compound, symmetry, case, method, remark, result
interface of indium phosphide with InAs0.625P0.375 grown on GaAs(001), -, -, ML-HSE06 with spin–orbit coupling, this method failed a lab check, conduction band offset of InAs0.625P0.375 with respect to InP -0.3 eV
Cs2NaScF6, No. 225, -, "ML-r²SCAN, quasi-harmonic to first order", -, average linear CTE at 300 K (r2SCAN) 28 ppm/°C
BeSiP2, No. 122, "beryllium-on-silicon antisite (BeSi), in the growth that favours it most", ML-r²SCAN with HSE06 band edges, further charges may be stable, defect formation enthalpy with the Fermi energy at midgap 1.0 eV
Mg2BeSeTe2, No. 36, -, ML-r²SCAN, -, enthalpy of formation -1.0 eV atom⁻¹
BiOI bilayer, -, -, ML-r²SCAN+rVV10, this method failed a lab check, work of adhesion (Wad) 0.27 J/m²
BiIn(BO3)2, No. 5, -, ML-HSE, -, optical permittivity ε_opt 3.3
RaZr(PO4)2, No. 12, -, ML-r²SCAN+U, -, enthalpy of formation -3.1 eV atom⁻¹
Ca6LuIn3Se6O24, No. 25, -, "ML-r²SCAN, averaged at 300 K, over all directions", -, average hole effective mass 3 m₀
palladium(111)/titanium trisulfide monolayer contact, -, -, ML-r²SCAN+rVV10, -, work of adhesion W_adh for rigid separation 1.7 J/m²
YAuTe2, P3m1, "Ba on Y's site, in the growth that favours it most", ML-r²SCAN+rVV10 with HSE06 band edges, further charges may be stable, defect formation enthalpy with the Fermi energy at midgap 0.6 eV
Sr2Pd3O8, No. 12, -, ML-r²SCAN, -, static dielectric constant κ 11
"glassy SiO2–ZnO–HfO2–SnO2 (52 mol% SiO2, 24 mol% ZnO, 21 mol% HfO2, 3 mol% SnO2)", -, -, ML-r²SCAN, a learned potential made the glass, static dielectric constant 8
PtSb, No. 62, "paired Pt-on-Sb and Sb-on-Pt antisites, charge: 0", ML-r²SCAN, -, formation energy of a close antisite pair 2.7 eV
barium fluoride (110)/Te2SO7(010) junction, -, -, ML-r²SCAN+rVV10 with HSE06 band edges, -, valence band offset of BaF2 with respect to Te2SO7 0.9 eV
film of scandium(0001) on rhombohedral perovskite-structured lanthanum aluminate (10−10), -, -, ML-r²SCAN+rVV10 with HSE06 band edges, -, n-type Schottky barrier height 1.0 eV
Ta5VC3, No. 157, "paired C-on-Ta and Ta-on-C antisites, charge: 0", ML-r²SCAN, -, formation energy of a close antisite pair 11.8 eV
SnF3(111) on a strontium titanate (100) substrate, -, -, ML-r²SCAN+rVV10, this method failed a lab check, ideal work of separation (W_sep) 1.0 J/m²
Ba2Pt5Al5, No. 65, -, ML-r²SCAN, -, enthalpy of formation -1.0 eV atom⁻¹
Y5Fe2, C2/c, -, ML-r²SCAN, -, electron-phonon resistivity at 300 K 218 μΩ-cm
Ac4AsS3, No. 139, -, ML-r²SCAN, -, electron-phonon resistivity at 300 K 18 μΩ-cm
Yb3Ga2Ti3O12, Ia-3d, -, ML-r²SCAN, -, estimated bandgap energy 0.0 eV
CaYSc2Se4, P2/m, (013) surface, ML-r²SCAN, -, work function 2.6 eV
Sr4PdCu3, No. 25, -, ML-r²SCAN, -, unscreened plasma frequency ωp from the r²SCAN functional 3.7 eV
VSi/zirconia gate stack, -, -, ML-r²SCAN, a learned potential made the glass, work of adhesion Wad for rigid separation 1.8 J/m²